Machine-learning estimates, not calculations

wurtzite ZnO, Li-As pair ($\mathrm{Li_{i}}$–$\mathrm{As_{Zn}}$) by ML-estimated HSE06 (remark: shallow levels aren't counted) => (3+/2+) thermodynamic transition level above the valence band edge 0.92 eV